ML estimates for materials that may not exist.

| Crystal | Symmetry | Functional | Result |
|---|---|---|---|
| Ba2NdSc3Te2S | P-6m2 | ML-r2SCAN+rVV10 | shear modulus 27.4 GPa |
| Li₄Cu₂Te₂Se(10-14) surface | P-3m1, #164 | ML-DFT (r2SCAN) | ionisation energy 3.98 eV |